These calculated values have been blurred a little, so none is exact

Within approximate HSE06, H at an interstitial site immediately neighbouring a single La atom replacing Al in α-Al2O3 is found to have a stabilization energy of the pair in La_Al(+1) + H_i(+1) → La_Al–H_i(+2) of 0.2 eV.
Within approximate HSE06, vacancy-mediated bismuth diffusion in C (space group Fd-3m) (diamond-cubic, on C's site, paired with a vacancy of C, charge -1) (remark: r2SCAN's barrier changed by -0.99 eV from the smaller supercell to the larger, so it may not be converged in the cell's size) is found to have a kinetic barrier to long-range diffusion (in all three dimensions) of 11.09 eV.
Within approximate HSE06, C on O's site next to interstitial K in alpha-quartz SiO2 (space group P3221) is found to have a transition level above valence band (0/-1) of 3.69 eV.
Hf in place of one Ge atom paired with an O vacancy in quartz-type GeO2 was studied in approximate HSE06, where its binding energy associated with Hf_Ge(0) + v_O(0) → Hf_Ge–v_O(0) equals -0.39 eV.